Learned estimates of DFT results for known or invented materials (not simulated directly):

We ran ML-HSE on Nb2MnGeIr (space group C2/m) and found that its estimated band gap is 0.00 eV.

We ran ML-HSE on rhombohedral Mg3SnTe4 (space group R-3, No. 148) and found that its estimated band gap is 1.36 eV.

We ran ML-HSEsol on monoclinic Ag8BiRh7S16 (space group Cm, No. 8) and found that its estimated band gap is 1.03 eV.

We ran ML-HSE on tetragonal RaCuSCl (space group P4/nmm, No. 129) and found that its estimated band gap is 2.64 eV.

We ran ML-HSE06 with spin-orbit coupling on tetragonal CdAg16Hg7Ge7PbS32 (space group P4/nmm, No. 129) and found that its estimated band gap is 0.95 eV.

We ran ML-HSE on orthorhombic Fr2NpMnTeCl12 (space group Pnn2, No. 34) and found that its estimated band gap is 1.90 eV.

We ran ML-HSE06 with spin-orbit coupling on monoclinic Na2Mg3Te6Pb3Au2 (space group P2_1/c, No. 14) and found that its estimated band gap is 0.94 eV.

When hexagonal Rb6HgSe4 (space group P6_3mc, No. 186) is calculated with an ML model of an optimally tuned hybrid with spin-orbit coupling, the estimated band gap is 2.91 eV.

When orthorhombic Sr2GaSbS5 (space group Pnma, No. 62) is calculated with ML-G0W0 with spin-orbit coupling, the estimated band gap is 3.32 eV.

We ran ML-HSE on orthorhombic ordered Cs2Al0.25In0.75Sb2 (space group Cmcm, No. 63) and found that its estimated band gap is 1.46 eV.

We ran ML-HSE on monoclinic Y7Cr8O24 (space group Cm, No. 8) and found that its estimated band gap is 1.00 eV.

We ran ML-HSE on cubic ZnCo4S8 (space group F-43m, No. 216) and found that its estimated band gap is 0.00 eV.

When trigonal InGaSe3 (space group P3m1, No. 156) is calculated with ML-HSE, the estimated band gap is 1.12 eV.

When monoclinic HfTi2NiCu3As4 (space group Pm, No. 6) is calculated with ML-HSE, the estimated band gap is 0.00 eV.

We ran ML-HSE on Tl2SNbO6 (space group P2/c) and found that its estimated band gap is 3.65 eV.

We ran ML-HSE on Tl2IrBr2Cl4 (space group C2/m) and found that its estimated band gap is 0.30 eV.

When monoclinic Nd2TeO6 (space group P2_1/c, No. 14) is calculated with ML-HSE (remark: 4f levels left out), the estimated band gap is 5.36 eV.

When hexagonal Mn4Nb2AlSi3 (space group P6_3/mmc, No. 194) is calculated with ML-HSE, the estimated band gap is 0.00 eV.

When Sr6Mg3NpGeN9 (space group P-3m1) is calculated with ML-HSE, the estimated band gap is 1.56 eV.

When rhombohedral Cs2AgNp3O12 (space group R-3m, No. 166) is calculated with ML-HSE, the estimated band gap is 2.15 eV.

When triclinic ordered Na0.5Rb0.5GeTe2 (space group P-1, No. 2) is calculated with ML-HSE, the estimated band gap is 1.59 eV.

When orthorhombic MnRh2IrO8 (space group Cmmm, No. 65) is calculated with ML-HSE, the estimated band gap is 0.00 eV.

We ran ML-HSE on Na4Ag2BiAs (space group Amm2) and found that its estimated band gap is 0.97 eV.

When trigonal BaAg2SnSb2 (space group P-3m1, No. 164) is calculated with ML-HSE, the estimated band gap is 0.04 eV.